{"formula": "hafnium metal", "sg": "P6₃/mmc, hexagonal", "case": "isolated Sc impurity", "xc": "ML-r2SCAN", "impurity solution energy relative to its pure element [eV]": 0.02}
{"formula": "1L α-In₂Se₃ (tetrahedral In down)/Ga(010) interface", "xc": "ML-r²SCAN+rVV10 with HSE06 band edges", "remark": "this method failed a lab check", "Schottky barrier Φn [eV]": 0.32}
{"formula": "RbPbPSe₄", "sg": "P2₁/m, monoclinic", "xc": "ML-r2SCAN", "optical dielectric constant calculated with r2SCAN": 6.12}
{"formula": "Hf₃Ta₃V₂Mo₄C₁₁", "sg": "P2/m, monoclinic", "xc": "ML-r²SCAN, quasi-harmonic to first order", "αV/3 at 300 K (r2SCAN) [ppm/K]": 5.9}
{"formula": "amorphous Si94Sc6 oxynitride with 33% N", "xc": "ML-r2SCAN", "remark": "a learned potential made the glass", "estimated band gap Eg including band-tail states [eV]": 3.27}
{"formula": "Hf(0001) in contact with SrF₂(111)", "xc": "ML-r²SCAN+rVV10", "remark": "this method failed a lab check", "ideal work of separation [J/m2]": 0.72}
{"formula": "1L ZrSe₃/Ag(100) interface", "xc": "ML-r²SCAN+rVV10 with HSE06 band edges", "remark": "this method failed a lab check", "Schottky barrier Φn [eV]": 0.33}
{"formula": "NaTlAc₂Te₄", "sg": "P2/m, monoclinic", "xc": "ML-r²SCAN+rVV10", "G-modulus [GPa]": 16.6}
{"formula": "C5H6N2O4", "sg": "P-1", "xc": "ML-r2SCAN", "electron band mass [m_0]": 6.3}
{"formula": "BL InC₆N₆H₄O₂", "xc": "ML-r²SCAN+rVV10", "remark": "this method failed a lab check", "W_sep [J/m2]": 0.275}
{"formula": "Pr₂Mg₅Zn₂", "sg": "R3̄m, rhombohedral", "xc": "ML-r2SCAN", "enthalpy of formation [eV atom⁻¹]": -0.16}
{"formula": "1L ZrS₂/As(011̄2) interface", "xc": "ML-r²SCAN+rVV10 with HSE06 band edges", "remark": "this method failed a lab check", "Schottky barrier Φn [eV]": 0.27}